Properties predicted by machine learning:

Formula	Symmetry	Theory	Predicted V(∂Eg^dir/∂V) [eV]
Mn2Rb2O3	R-3m, rhombohedral	ML-r2SCAN	-2.50
Li2GeTe3	Cmc21	ML-r2SCAN+rVV10	0.31
KSbP2O8	C2/m, monoclinic	ML-r2SCAN	-2.15
C7H6HgI2N2	P2_1/c, monoclinic	ML-r2SCAN+rVV10	0.84
Mg5O7F	P1, triclinic	ML-r2SCAN+U	-0.53
In4Sc2Te2Se4O3	Cmc2_1, orthorhombic	ML-r2SCAN	-0.09
PtAg3Cl7	Cm, monoclinic	ML-r2SCAN	0.71